A machine-learned model estimated all of the following values to approximate the stated functional; they are not calculations or measurements. Some random noise has been added.

The binding energy of the complex (positive means attraction) for neutral defects obtained with ML-HSE06 for the W-Ag pair (W_Si–Ag_i) in silicon-I is 3.15 eV.
This section concerns the complex formed by Ge on a lattice site and Al in an interstitial position (Ge$_\text{C}$–Al$_\text{i}$) in diamond (C), whose pair binding energy for neutral defects (positive means attraction) in ML-HSE06 is 0.1 eV.
Result for Co(0001) bonded to YOF(0001) (rhombohedral oxyfluoride structure) with 0.57 ML of F in between (remark: this method failed a lab check: a work of adhesion's change between two substrates), ML-r2SCAN+rVV10 level, relaxed separation energy per unit area: 0.5 J/m2.
For the best-site segregation energy (interface minus semiconductor interior) for the Ag_i defect at the junction of GdSi and Si(110) (remark: an idealized interface), the ML-r2SCAN value is -3.2 eV.
With ML-r2SCAN+rVV10, the interfacial work of separation for the Mg(0001)/V-terminated V3Si(001) (A15 structure) stack with a sheet density of 2.8e14 O atoms per cm² between the layers (remark: this method has passed no lab check, and failed one on pairs that react) is 1.70 J/m2.
Question: For the Cr interstitial at the interface between Ni3Ge and Si(110) (remark: an idealized interface), what is the minimum segregation energy (interface minus semiconductor interior, at the most favourable site) in ML-r2SCAN? Answer: -2.5 eV.
ML-HSE06 complex binding energy (> 0 is attractive) for neutral defects for the silver-tungsten pair (Ag_{Si}–W_{i}) in zinc-blende Si0.5Ge0.5 (F-43m, ordered arrangement of the alloy atoms): 1.58 eV.
The ML-r2SCAN number for the solute segregation energy (energy with the dopant at its preferred interface site less that with it in the semiconductor) of the Mn_i defect in the interfacial region of TiSi2 (C54)/SiGe(110) (remark: an idealized interface) is -2.4 eV.
ML-r2SCAN+rVV10 work of separation for the Sr(111)/TiAl-terminated Ti3AlC(001) (antiperovskite structure) junction incorporating 4.3e14 S atoms per square centimetre (remark: this method has passed no lab check, and failed one on pairs that react): 1.1 J/m2.
The table lists the ML-r2SCAN relaxed adhesion energy (work per area to split the interface, minimized over which surface keeps the impurity) for an overlayer of W(110) on Co-terminated CoSi(111) (FeSi structure) with Cl at an areal density of 14.1 nm^-2 at the buried interface (remark: not checked against measurements) as about 0.9 J/m2.
Going by ML-HSE06, the Eb for neutral pair from neutral constituents (> 0 is attractive) for Ru on Si's site next to interstitial S in diamond cubic Si (Fd-3m) should be about 1.6 eV.
We consider interstitial Cu next to interstitial S in zinc-blende InP (F-43m), for which the ML-HSE06 binding energy (energy cost of separating the pair) for neutral defects is 1.1 eV.
The ML-HSE06 data give the binding energy (positive if they attract) (between neutral defects) for interstitial Na next to interstitial vanadium in InGaZnO4 (P2/m, an ordered alloy) as about 0.1 eV.
We consider a nearest-neighbor Fe_In–Tiᵢ pair in zinc-blende InP, for which the ML-HSE06 binding energy (positive if they attract) (between neutral defects) is 1.6 eV.
Property: binding energy of the complex (neutral pair from neutral constituents, energy released on pairing); system: a defect pair of a germanium-for-zinc substitution and a tellurium-for-sulfur substitution in zinc-blende ZnS (#216); ML-HSE06 value: 1.0 eV.
Evaluating the binding energy (positive if they attract) (between neutral defects) for the Mg<sub>Hf</sub>-Ni<sub>Hf</sub> complex in monoclinic hafnium dioxide with ML-HSE06 gives 0.83 eV.
For a Cr_i-C_i pair in diamond-cubic germanium (Fd-3m, No. 227), the binding energy Eb for neutral pair from neutral constituents (> 0 is attractive) at the ML-HSE06 level of theory is about 2.4 eV.
